Calculated results with some random noise added

* m-hafnia, complex formed by Ca substituting for Hf and N substituting for O: approximate HSE06 (remark: the host may rearrange around N_O(+3)) binding energy (positive if they attract) (Ca_Hf(-2) + N_O(+3) → Ca_Hf–N_O(+1)) 2.04 eV
* garnet YAG, Ni interstitial migration, +2 charge state, unpaired electrons: 2: approximate HSE06 migration barrier (in all three dimensions) 0.9 eV
* rutile tin dioxide, complex formed by Ga substituting for Sn and a missing O atom: approximate HSE06 binding energy (positive if they attract) (Fermi level at mid-gap) 1.67 eV
* ordered zinc-blende SiGe, Cu interstitial migration, +1 charge state: approximate r2SCAN (remark: The lowest form's or the saddle's largest moves, in the smaller cell and then in HSE06, add up to over 0.8 Å, so HSE06's value is less sure) migration barrier (in all three dimensions) 0.43 eV
* aluminum nitride, complex formed by Si substituting for Al and Ti substituting for Al: approximate HSE06 binding energy (positive if they attract) (Si_Al(+1) + Ti_Al(-1) → Si_Al–Ti_Al(0)) 0.37 eV
* gallium nitride, complex formed by interstitial F and interstitial F: approximate HSE06 (remark: F_i can rearrange into a lower defect) binding energy (positive if they attract) (F_i(-1) + F_i(0) → F_i–F_i(-1)) 1.23 eV
* bixbyite In2O3 in Ia-3, C on O's site next to Hf on In's site: approximate HSE06 (remark: the host may rearrange around C_O–Hf_In(+5); C_O–Hf_In(+5) may not be converged; C_O–Hf_In(+2) has rearranged away from the named sites) transition level above valence band (+5/+2) 2.29 eV
* cadmium telluride, complex formed by a missing Cd atom and interstitial H: approximate HSE06 binding energy (positive if they attract) (Fermi level at the conduction band's bottom) 1.24 eV
* ZrO2 in P42/nmc, Cu migration by the interstitial mechanism, tetragonal, charge +1: approximate r2SCAN (remark: r2SCAN's barrier changed by -1.79 eV from the smaller supercell to the larger, so it may not be converged in the cell's size; With this defect the whole of the smaller supercell can distort from the tetragonal structure, and fall in r2SCAN by 0.7 eV; The lowest form's or the saddle's largest moves, in the smaller cell and then in HSE06, add up to over 0.8 Å, so HSE06's value is less sure) migration barrier (in all three dimensions) 1.72 eV
* α-aluminum oxide, complex formed by Ge substituting for Al and Ge substituting for Al: approximate HSE06 binding energy (positive if they attract) (Fermi level at mid-gap) -0.35 eV
* magnesium oxide, complex formed by F substituting for O and N substituting for O: approximate HSE06 transition level below conduction band (+1/0) 4.52 eV
* hcp cobalt, diffusion of the W_Co-v_Co complex: approximate r2SCAN migration barrier (in all three dimensions) 0.55 eV
* C-type yttria, complex formed by Si substituting for Y and a missing Y atom: approximate HSE06 (remark: Si_Y–v_Y(+2) can rearrange into a lower defect; the host may rearrange around Si_Y–v_Y(+2); a lower state of Si_Y–v_Y(+2) may be missing; the host may rearrange around v_Y(+1)) binding energy (positive if they attract) (Si_Y(+1) + v_Y(+1) → Si_Y–v_Y(+2)) 1.22 eV
* 4H-silicon carbide, S interstitial migration, neutral: approximate r2SCAN migration barrier (within the (0 0 1) plane) 1.26 eV
* alpha-quartz silica, complex formed by Zr substituting for Si and a missing O atom: approximate HSE06 binding energy (positive if they attract) (Zr_Si(-1) + v_O(0) → Zr_Si–v_O(-1)) 0.88 eV
* HZO in Pc, complex formed by Ta substituting for Hf and interstitial H, atomically ordered alloy: approximate HSE06 transition level above valence band (0/-1) 4.94 eV